## ScRu6Ga5 in P-31m
ML-DFT-r2SCAN results
ΔHf: -0.40 eV atom⁻¹

## Pt3Ga4 in C2/m
ML-DFT-r2SCAN results
ΔHf: -0.62 eV atom⁻¹

## Mn₂BSe₄ in R3̄m
ML-rev-vdW-DF2 results
ΔHf: -0.25 eV atom⁻¹

## CaSe₃ in P2₁/m
ML-rev-vdW-DF2 results
ΔHf: -0.93 eV atom⁻¹